Machine-learning estimates, not calculations

When Fd-3m Ti2C(100) on F-43m TiNiSn(110) is calculated with ML-r²SCAN+rVV10 (remark: this method failed a lab check: work of separation), the W_sep is 3.53 J/m2.